formula & space group & theory & result \\
\hline
Cd$_{15}$PdTe$_{15}$ & Pc & ML-DFT (r2SCAN) & ε$_{elec}$ from r2SCAN 8.5 \\
Ag$_{3}$F$_{6}$Sc & P2$_{1}$/c & ML-DFT (r2SCAN) & ε$_{elec}$ from r2SCAN 2.92 \\
AlLi$_{2}$O$_{12}$P$_{3}$Sn & Cc & ML-PBE0 & optical dielectric constant 2.55 \\
AcH$_{3}$O$_{6}$Zr$_{3}$ & R3m & ML-DFT (r2SCAN) & optical dielectric constant 5.23 \\
BCsSe$_{2}$ & C2/c & ML-r2SCAN and r2SCAN+rVV10 & optical dielectric constant 3.85 \\
N$_{4}$PaSr$_{2}$Y & P2/m & ML-hybrid DFT (HSE06) & optical dielectric constant 6.41 \\
Ba$_{3}$F$_{2}$In$_{2}$O$_{5}$ & I4/mmm & ML-hybrid DFT (HSE06) & optical dielectric constant 3.42 \\
O$_{7}$PbSi$_{3}$ & I-4m2 & ML-r2SCANh & optical dielectric constant 2.82 \\
Be$_{3}$K$_{2}$S$_{2}$Se$_{2}$ & Pmc2$_{1}$ & ML-hybrid DFT (HSE06) & optical dielectric constant 4.08 \\
HfN$_{6}$Te$_{6}$VY$_{8}$ & P2$_{1}$/c & ML-hybrid DFT (HSE06) & optical dielectric constant 7.95 \\
B$_{4}$Cd$_{3}$O$_{12}$Zn$_{3}$ & R3 & ML-hybrid DFT (HSE06) & optical dielectric constant 3.11 \\
Ge$_{3}$O$_{9}$Pr$_{2}$ & P6$_{3}$/m & ML-hybrid DFT (HSE06) & optical dielectric constant 3.09 \\